compound	functional	areal energy density of the interface [J/m^2]
Ho on AlGaSb2(110)	ML-r²SCAN	-2.15